Sr4Nb2O9 (P63/m, No. 176) by ML-r2SCANh (remark: without LO-TO splitting) → highest optical phonon frequency at Γ 818 cm-1
As in Pt at 900 K by ML-r2SCAN meta-GGA → Gibbs energy of GB segregation -0.65 eV
MgSn2F6 (P21/c, No. 14) by ML-r2SCAN meta-GGA (remark: without LO-TO splitting) → highest optical phonon frequency at Γ 522 cm-1
glassy (Al2O3)0.703(SiO2)0.198(Ta2O5)0.099 by ML-r2SCAN meta-GGA (remark: a learned potential made the glass) → low-frequency dielectric constant 8.9
Co11Si6 (P-4m2, No. 115), neutral V_Co defect, under cobalt-rich conditions by ML-r2SCAN meta-GGA → defect formation enthalpy ΔHf 0.49 eV
HfMoN2 (Pmmn, No. 59), (101) face by ML-r2SCAN meta-GGA → work function Φ 3.56 eV
C22H40N4 (P-1, No. 2), N_C defect by ML-r2SCAN with HSE06 band edges (remark: further charges may be stable) → (0/−1) acceptor level above the valence band 2.58 eV
Zn2AlAsSe2 (Imm2) by ML-r2SCAN+rVV10 → isotope-pure κph at T = 300 K, averaged over directions (BTE, r2SCAN) 14.9 W/(m K)